TaP2O6F3 (C2/c)
functional: ML-r²SCAN+rVV10
vibrational Helmholtz free energy at 100 K: 86.5 meV per atom